A fitted model's guesses.

- Ba6Ag2Au(010) [P2_1/c, no. 14]: ML-r²SCAN γ_surf 0.4 J m⁻²